Machine-learning estimates, not calculations

At the estimated HSE level, a complex of a Cu-on-Si substitution and a Cr-on-Ge substitution (Cu_Si–Cr_Ge) in zinc-blende Si₀.₅Ge₀.₅ (F4̄3m, cubic) (chemically ordered alloy) shows a binding energy for (Cr_Ge-Cu_Si)⁰ formed from Cr_Ge⁰ + Cu_Si⁰ (positive means attraction) of 1.23 eV. According to ML-estimated r²SCAN, the Cl–vacancy pair moving on the O sublattice in lanthanum oxide (P3̄m1, trigonal) (hexagonal, q = +1) has a migration barrier of 2.63 eV. According to estimated HSE, a complex of the Co interstitial and an Al-on-In substitution (Coᵢ–Al_In) in bixbyite indium oxide has a binding energy for (Al_In-Coᵢ)⁺³ formed from Al_In⁰ + Coᵢ⁺³ (positive means attraction) of 0.63 eV. According to ML-r²SCAN, Siᵢ migration in hafnium oxide (P2₁/c, monoclinic) (monoclinic, q = +2) has a migration barrier of 2.58 eV.